Surrogate-model predictions for known or invented materials (not calculations):

HgxMg1−xSe (x = 0.1875)–AlxGa1−xSb (x = 0.0625) heterointerface on AlAs0.3125Sb0.6875(001) by ML-HSE06 + spin-orbit coupling (remark: this method failed a lab check) → valence band offset of Hg0.1875Mg0.8125Se with respect to Al0.0625Ga0.9375Sb -1.96 eV